Machine-learning estimates, not calculations

Calculations on tetragonal Mo5Ge3(110) with a tetragonal pentamolybdenum trisilicide (110) overlayer with ML-predicted r²SCAN+rVV10 yield an interface separation energy of 5.4 J/m2.
With ML-predicted r²SCAN+rVV10, we obtain for cubic ruthenium aluminide (100) with a cubic cobalt disilicide (110) overlayer an interface separation energy of 5.41 J/m2.
Calculations on the interface between potassium(110) and Y-terminated yttrium diboride (11−21) with ML-predicted r²SCAN+rVV10 (remark: this method has passed no lab check, and failed one on pairs that react) yield a work of interfacial separation per unit area of 0.58 J/m2.
With ML-predicted r²SCAN+rVV10, we obtain for Pm-3m Sc3InN(100) on P4/nmm NdOCl(001) (remark: this method failed a lab check: work of separation) an interface separation energy of 0.65 J/m2.
With ML-predicted r²SCAN+rVV10, we obtain for ZrSi2-type hafnium digermanide (010) with a cubic Cu3Au(100) overlayer an interface separation energy of 3.51 J/m2.
Calculations on the interface between potassium(110) and yttrium orthoaluminate (001) with ML-predicted r²SCAN+rVV10 (remark: this method failed a lab check: a work of adhesion's change between two substrates) yield a work of interfacial separation per unit area of 0.57 J/m2.
With ML-predicted r²SCAN+rVV10, we obtain for Fm-3m PtSn2(111) on Fm-3m KH(100) (remark: this method failed a lab check: work of separation) an interface separation energy of 0.6 J/m2.
With ML-predicted r²SCAN+rVV10, we obtain for the interface between platinum(111) and tantalum hemicarbide (01−11) (remark: this method has passed no lab check, and failed one on pairs that react) a work of interfacial separation per unit area of 4.69 J/m2.